Within ML-r2SCAN+U, Mn<sub>2</sub>AlCo<sub>3</sub>Cu<sub>2</sub>O<sub>10</sub> (C2/m) is found to have a bulk elastic modulus of 186 GPa.

Ba<sub>3</sub>Y<sub>3</sub>ScTe<sub>8</sub> (R-3m) was studied in ML-r2SCAN+rVV10, where its bulk elastic modulus equals 42.3 GPa.

Within ML-r²SCAN, Cu$_2$MgS$_3$SrTe (Cm) is found to have a bulk elastic modulus of 53 GPa.

YMo<sub>6</sub>Sb<sub>8</sub> (R-3) was studied in ML-r²SCAN, where its bulk elastic modulus equals 102 GPa.

CsTi<sub>4</sub>SnC<sub>8</sub> (R-3m) was studied in ML-GGA-PBEsol, where its bulk elastic modulus equals 103 GPa.

Within ML-r²SCAN, Y<sub>6</sub>Th<sub>5</sub>O (Cmmm) is found to have a bulk elastic modulus of 50.6 GPa.

HfZn<sub>8</sub> (I4/mmm) was studied in ML-r²SCAN, where its bulk elastic modulus equals 100 GPa.

RhIn7 (Fm-3m) was studied in ML-r²SCAN, where its bulk elastic modulus equals 60 GPa.

Within ML-r²SCAN, Sc<sub>6</sub>ZrC<sub>7</sub> (C2/m) is found to have a bulk elastic modulus of 156 GPa.

Bi<sub>2</sub>Pd<sub>5</sub>Te<sub>6</sub>Br<sub>2</sub> (P-3m1) was studied in ML-r2SCAN+rVV10, where its bulk elastic modulus equals 39.3 GPa.

Ti<sub>3</sub>Si<sub>2</sub>Ru<sub>3</sub>C<sub>2</sub>Se<sub>3</sub> (P2/m) was studied in ML-GGA-PBEsol, where its bulk elastic modulus equals 116 GPa.

La8GdYO15 (P-1) was studied in ML-r²SCAN, where its bulk elastic modulus equals 122 GPa.

SiPb2Sb (I-42d) was studied in ML-r2SCAN+rVV10, where its bulk elastic modulus equals 39.9 GPa.

Ca<sub>16</sub>Nb<sub>5</sub>Sb<sub>19</sub> (P-1) was studied in ML-r²SCAN, where its bulk elastic modulus equals 41.9 GPa.

Within ML-r²SCAN, Zr3Nb4In2Au5 (P4/mmm) is found to have a bulk elastic modulus of 143 GPa.

SrBiF<sub>5</sub> (C2/c) was studied in ML-r²SCAN, where its bulk elastic modulus equals 72 GPa.

Within ML-r²SCAN, Ga<sub>6</sub>Si<sub>3</sub>B<sub>2</sub>C<sub>8</sub> (I4cm) is found to have a bulk elastic modulus of 166 GPa.

Within ML-r²SCAN, Bi<sub>2</sub>OSe<sub>2</sub> (Ibam) is found to have a bulk elastic modulus of 44.5 GPa.

Within ML-r²SCAN, Ti4Au2InN2 (P63/mmc) is found to have a bulk elastic modulus of 163 GPa.

Within ML-r²SCAN, Li<sub>10</sub>Zn<sub>4</sub>O<sub>9</sub> (P4<sub>2</sub>/nmc) is found to have a bulk elastic modulus of 106 GPa.

Within ML-r²SCAN, ZrRuPdIn (F-43m) is found to have a bulk elastic modulus of 171 GPa.

Within ML-r2SCAN+rVV10, NaNd(CO<sub>3</sub>)<sub>2</sub> (Pmc2<sub>1</sub>) is found to have a bulk elastic modulus of 87 GPa.

Within ML-r2SCAN+rVV10, C7H10N2O6 (P21) is found to have a bulk elastic modulus of 20.9 GPa.

V3Ru (R-3m) was studied in ML-r²SCAN, where its bulk elastic modulus equals 241 GPa.